Estimated by a model fitted to DFT

Within estimated r2SCAN+rVV10, CdS(110) (F-43m) grown on ZnGa2Te4(100) (I-4) is found to have a work of separation of 0.23 J/m².
Within estimated r2SCAN+rVV10, the Pd(001)–PdCoO2(01−11) (delafossite structure) interface (remark: this method has passed no lab check, and failed one on pairs that react) is found to have a work of separation of 2.11 J/m².
Ta2Si(101) (I4/mcm) grown on OsP2(010) (Pnnm) was studied in estimated r2SCAN+rVV10 (remark: this method failed a lab check: work of separation), where its work of separation equals 3.41 J/m².
LaRu2(110) (Fd-3m) grown on Cu3TaSe4(100) (P-43m) was studied in estimated r2SCAN+rVV10 (remark: this method failed a lab check: work of separation), where its work of separation equals 1.62 J/m².
LaZn(110) (Pm-3m) grown on TiTe2(0001) (P-3m1) was studied in estimated r2SCAN+rVV10, where its work of separation equals 1.42 J/m².
Within estimated r2SCAN+rVV10, the Sr(111)–RuSi(110) (caesium chloride structure) interface (remark: this method has passed no lab check, and failed one on pairs that react) is found to have a work of separation of 1.92 J/m².
I4/mmm Mn2Au(001) on P-3m1 SrMg2Sb2(0001) was studied in estimated r2SCAN+rVV10 (remark: this method failed a lab check: work of separation), where its work of separation equals 1.58 J/m².
Within estimated r2SCAN+rVV10, AlGaAs2(100) (P-4m2) [zincblende (110)] grown on CaMg2Sb2(0001) (P-3m1) is found to have a work of separation of 0.84 J/m².
Within estimated r2SCAN+rVV10, LuS(100) (Fm-3m) grown on Ag2ZnSnS4(110) (I-42m) (remark: this method failed a lab check: work of separation) is found to have a work of separation of 1.78 J/m².
CrB(111) (Cmcm) grown on Na2PtO2(011) (Immm) was studied in estimated r2SCAN+rVV10 (remark: this method failed a lab check: work of separation), where its work of separation equals 0.81 J/m².
Within estimated r2SCAN+rVV10, ZrS2(0001) (P-3m1) grown on BaMg2Sb2(0001) (P-3m1) is found to have a work of separation of 0.49 J/m².
P-3m1 Ge2Sb2Te5(0001) on F-43m ZnTe(111)B was studied in estimated r2SCAN+rVV10, where its work of separation equals 0.33 J/m².
MoO2(100) (P4_2/mnm) grown on Co2FeAl(110) (Fm-3m) was studied in estimated r2SCAN+rVV10, where its work of separation equals 1.73 J/m².
Within estimated r2SCAN+rVV10, NiSb2(101) (Pnnm) grown on RuO2(100) (P4_2/mnm) is found to have a work of separation of 1.3 J/m².
CuSe2(001) (Pnnm) grown on NiSi(011) (Pnma) was studied in estimated r2SCAN+rVV10, where its work of separation equals 1.93 J/m².
Within estimated r2SCAN+rVV10, HfO2(001) (P4_2/nmc) grown on BiGaO3(100) (Pcca) is found to have a work of separation of 1.47 J/m².